Surrogate-model predictions

compound; theory; remark; work of interfacial separation [J/m2]
PtGe(001) (Pnma)/Co2Si(101) (Pnma); ML-estimated r2SCAN+rVV10; -; 3.5
AgCuS(100) (Cmcm)/AlP(111)A (F-43m); ML-estimated r2SCAN+rVV10; -; 1.2
NiSb(10-11) (P63/mmc)/NiAs(10-10) (P63/mmc); ML-estimated r2SCAN+rVV10; -; 2
Pnma Cr3C2(001) on Pnma MgB4(001); ML-estimated r2SCAN+rVV10; this method failed a lab check: work of separation; 4.8